Estimates, from a fitted model

Columns: ML-estimated fundamental band gap [electron volts]; ML-estimated formation enthalpy [eV/atom]; ML-estimated volume per atom [Å³]; ML-estimated modulus of elasticity [GPa]
Na2SnAs2S6 | 1.90, -0.62, 23.5, 31.5
Li0.6K0.4VCuO4 | 2.01, -2.0, 11.78, 94
In2Li2SiTe6 | 1.59, -0.55, 30.9, 31.2
NiLa2NbO6 | 2.55, -3.1, 12.60, 186
Ge0.98Sn0.02S | 1.57, -0.36, 20.9, 50
Cr3Eu6Ba4HO17 | 2.09, -3.0, 14.12, 143
Al4Sn3S12 | 2.52, -0.9, 22.8, 46.0
Gd0.24Dy2.76Al0.5SiS7 | 2.63, -1.9, 20.9, 87